Crystal	Symmetry	Case	Method	Solution energy relative to the elemental solute [eV]
Ir	Fm3̄m, No. 225	single gallium impurity atom	ML-r2SCAN	-0.5